A fitted model's guesses for possibly hypothetical materials (not calculations).

| formula | symmetry | theory | cohesive energy [eV/atom] |
|---|---|---|---|
| YOs₄Si₂ | P4₂/mnm, no. 136 | ML-r²SCAN | 7.05 |
| BaCaSi₂ | Pmc2₁, no. 26 | ML-r²SCAN | 3.87 |
| Zr₂TiNi₈Ir | P4, no. 75 | ML-r²SCAN | 5.50 |
| CsTlSiS₃ | P1̄, no. 2 | ML-r2SCAN+rVV10 | 3.89 |
| MnTe₃ | P3̄m1, no. 164 | ML-r2SCAN+rVV10 | 2.99 |
| BYF (BaY₂F₈) | P4/mmm, no. 123 | ML-r²SCAN | 5.88 |
| AlI₂Cl | P2₁, no. 4 | ML-r2SCAN+rVV10 | 3.10 |
| BaCaAl₄Bi₄O₁₄ | P1̄, no. 2 | ML-r²SCAN | 5.27 |
| RbBa15BiP6O8 | P3121 | ML-r2SCAN+rVV10 | 4.66 |
| Mn₇TiN₈ | Fm3̄m, no. 225 | ML-r²SCAN | 4.86 |
| Ti₉Si₄Au | P4/mmm, no. 123 | ML-r²SCAN | 5.23 |
| YTi₂AlIr₃Pt | I4/mmm, no. 139 | ML-r²SCAN | 6.54 |
| LaTiOsO₆ | P312, no. 149 | ML-r²SCAN | 6.38 |
| Ba₂NBr | Fd3̄m, no. 227 | ML-r2SCAN+rVV10 | 4.14 |
| ScV6Co6 | Immm | ML-r²SCAN | 4.75 |
| Ba2Sr2Nb3B8Rh5 | Pnnm | ML-r²SCAN | 5.72 |